formula; symmetry; system; method; remark; ionisation energy [eV]
tetragonal Lu2Zn4ThO4S5; No. 119; (107) surface, from the bulk band edges; ML-r²SCAN; -; 5.7
trigonal RaGd2Ta2PdO10; No. 147; (10-10) surface, from the bulk band edges; ML-r²SCAN; -; 5.0
monoclinic C6H6N4O; No. 14; (012) surface, from the bulk band edges; ML-HSE; -; 6.6
monoclinic Li2RuNbO6; No. 7; (010) surface, from the bulk band edges; ML-HSE; -; 7.6
Pd(AsF6)2; P-1; (01-1) surface, from the bulk band edges; ML-HSE; -; 11.4
tetragonal AgAlSe2; No. 84; (101) surface, from the bulk band edges; ML-HSE; -; 6.5
triclinic Sn5O2(VO4)2; No. 2; (010) surface, from the bulk band edges; ML-HSE; -; 5.6
SrMn2As2; I4/mmm; (001) surface, from the bulk band edges; ML-HSE; -; 2.1
monoclinic BaSrHg2O4; No. 4; (010) surface, from the bulk band edges; ML-HSE; -; 5.8
triclinic KRbV2Ga2B2O12; No. 2; (010) surface, from the bulk band edges; ML-HSE; -; 7.3
tetragonal MgTaO2N; No. 140; (100) surface, from the bulk band edges; ML-r²SCAN; -; 5.6
tetragonal GaYN2; No. 115; (001) surface, from the bulk band edges; ML-HSE; -; 3.9
tetragonal NH4K5Zn4Ge5S17; No. 119; (100) surface, from the bulk band edges; ML-r2SCAN+rVV10; -; 5.5
monoclinic Nd7Zn3Se6Cl15; No. 13; (010) surface, from the bulk band edges; ML-r2SCAN+rVV10; 4f levels left out; 6.2
tetragonal CaSe3O8; No. 84; (110) surface, from the bulk band edges; ML-r²SCAN; -; 7.1
rhombohedral Mg2AlCr3S8; No. 166; (11-23) surface, from the bulk band edges; ML-r²SCAN; -; 6.3
tetragonal V(CO3)2; No. 122; (110) surface, from the bulk band edges; ML-HSE; -; 8.7
orthorhombic VAt2O5; No. 62; (011) surface, from the bulk band edges; ML-r2SCAN+U; -; 5.6
RaCo2V2O8; I41/acd; (110) surface, from the bulk band edges; ML-HSE; -; 7.2
M-type BaGa12O19; -; (10-10) surface, from the bulk band edges; ML-HSE; -; 7.6
tetragonal CaSr2GaO4F; No. 140; (102) surface, from the bulk band edges; ML-HSE; -; 6.0
orthorhombic Gd3Zn3Ge2SbO14; No. 71; (105) surface, from the bulk band edges; ML-HSE; -; 7.3
trigonal NaPbBi7Si6O24; No. 143; (0001) surface, from the bulk band edges; ML-r²SCAN; -; 5.3
monoclinic Tl2PtO3; No. 12; (100) surface, from the bulk band edges; ML-r2SCAN+rVV10; -; 4.4